Machine-learning estimates for materials that may not exist (not simulated directly)

1. CuGaHgTe3 in I4/m: ML-DFT (r2SCAN) bulk resistivity at room temperature 70 micro-ohm cm
2. ErGa3Os in Pm-3m: ML-PBEsol + SOC bulk resistivity at room temperature 49 micro-ohm cm